{"formula": "ordered Zr2.5Ti2.5Ge3", "sg": "Amm2", "xc": "ML-r2SCAN meta-GGA", "magnetic moment [μB/atom]": 0.001}